Note: every value here is a machine-learned estimate of the named method's result; none was calculated or measured. Some random noise has been added.

As for the SeV cluster in Ge with the Mn interstitial attached (remark: all defects neutral), the interstitial-to-cluster binding energy with surrogate HSE06 comes out at 3.4 eV.
Surrogate HSE06 attachment energy (one extra neutral interstitial joining a neutral cluster, positive if bound) for Ge containing a single Al interstitial attached to a cluster of one B substituted next to a vacancy: about 5.8 eV.
Within surrogate HSE06, the pair stabilization energy (energy saved by combining two neutral defects into a neutral complex) for the Mn_Si substitutional defect in the first coordination shell of the Ta interstitial in Si comes to 2.6 eV.
The entry for a vacancy decorated with one Sn and one Be on adjacent substitutional sites in germanium records the surrogate HSE06 cluster binding energy (isolated neutral vacancy and dopants minus the neutral cluster) as 1.68 eV.
Turning to a single B atom replacing Ge in the first coordination shell of Ni substituting for Ge in SiGe, ordered as zinc blende (the real alloy is random), the surrogate HSE06 neutral binding energy (referenced to the two isolated neutral defects, positive if pairing is favoured) amounts to -0.1 eV.
Q: What is the surrogate HSE06 defect binding energy (pair and separate parts all uncharged, positive means bound) for the 1NN complex of a single Zn interstitial with an extra Sc atom between lattice sites in silicon? A: 1.2 eV.
Checked the surrogate HSE06 neutral-state binding energy for a defect pair in germanium with substitutional Ni on the Ge site next to the N_Ge substitutional defect and got 1.6 eV.
Evaluating the defect binding energy (pair and separate parts all uncharged, positive means bound) for the O-on-Si substitution adjacent to one Ag atom in place of a host Ge atom in SiGe, ordered as zinc blende (the real alloy is random) with surrogate HSE06 gives about 2.17 eV.
We consider the Cu_Ge substitutional defect directly beside the F_i defect in SiGe (remark: all defects neutral), for which the surrogate HSE06 pair binding energy is about 1.3 eV.
Within surrogate HSE06, the interstitial binding energy (relative to the existing neutral cluster and a distant neutral interstitial, positive if bound) for an extra Mn atom between lattice sites bound to a complex of one vacancy and two Si on adjoining lattice sites in germanium comes to 4.09 eV.
For the neutral-state binding energy for silicon containing an extra vanadium atom between lattice sites and Cd on a host lattice site as nearest neighbours, the surrogate HSE06 value is 2.0 eV.
According to surrogate HSE06, the neutral-state binding energy for the first-neighbour pair formed by the Na-on-Si substitution and Zr at a site normally held by Ge in SiGe, ordered as zinc blende (the real alloy is random) equals about 2.80 eV.
For a system consisting of a single Bi atom replacing Ge paired with the Ru_Si substitutional defect at nearest-neighbour distance in SiGe, ordered as zinc blende (the real alloy is random), the surrogate HSE06 neutral-state binding energy is 1.2 eV.
The surrogate HSE06 result for the total binding energy (fully separated minus clustered, neutral charge states throughout) of a vacant site bordered by one Zn and one N in substitutional positions in silicon is 3.9 eV.
The surrogate HSE06 result for the full dissociation energy (cost of separating the cluster into a vacancy and individual dopants, all neutral) of the In3SiV complex in Ge is 3.2 eV.
With the surrogate HSE06 functional, the binding energy (energy released when two neutral defects form a neutral pair) for the C_i defect in the first coordination shell of substitutional Ni on the Ge site in Ge (Fd-3m) works out to 1.5 eV.
With surrogate HSE06, the pair stabilization energy (energy saved by combining two neutral defects into a neutral complex) for a pair of adjacent defects in SiGe (F-43m) comprising a single Sc atom replacing Ge and the Br_Ge substitutional defect is 1.6 eV.
